{"formula": "Pt4CoB2P", "sg": "No. 140", "xc": "ML-DFT (r2SCAN)", "reflectance (633 nm) [%]": 54.0}
{"formula": "Sc3Nb3N3O5", "sg": "No. 8", "xc": "ML-DFT (r2SCAN)", "resistivity times mean free path [×10⁻¹⁶ Ω m²]": 38.2}
{"formula": "Nd2O2(SO4)", "sg": "C2/c", "xc": "ML-r2SCAN+rVV10", "Young's modulus [GPa]": 134}
{"formula": "Pt5AuS8", "sg": "F-43m", "xc": "ML-DFT (r2SCAN)", "interband ε2 (1 eV)": 10.9}
{"formula": "Ca4ZrAlRh4", "sg": "No. 6", "xc": "ML-DFT (r2SCAN)", "elastic constant (C12) [GPa]": 50}
{"formula": "K2CeCl6", "sg": "No. 164", "xc": "ML-r2SCAN+rVV10", "hole mass (in the ab plane) [m_e]": 4.2}
{"formula": "Tm24Te6Mo3As2C9", "sg": "No. 12", "xc": "ML-DFT (r2SCAN)", "remark": "4f moments left out", "magnetic moment [μB/atom]": 0.001}
{"formula": "Ag2ZnGeSe4", "sg": "I-4", "case": "at 300 K", "xc": "ML-DFT (r2SCAN)", "tunnelling percent of conductivity": 26.3}
{"formula": "Sc2Au4Zn5", "sg": "No. 69", "xc": "ML-DFT (r2SCAN)", "interband ε2 (1.25 eV)": 36.1}
{"formula": "Mg2In3VS8", "sg": "No. 166", "xc": "ML-r2SCAN shifted to the HSE06 gap", "predicted onset above band gap [eV]": 0.182}
{"formula": "K2PbNb6Cl18", "sg": "No. 2", "xc": "ML-r2SCAN+U", "predicted least direct gap slope with log volume [eV]": 0.35}
{"formula": "Pb3SOSe3", "sg": "No. 26", "xc": "ML-DFT (r2SCAN)", "mean longitudinal polar phonon [meV]": 19.6}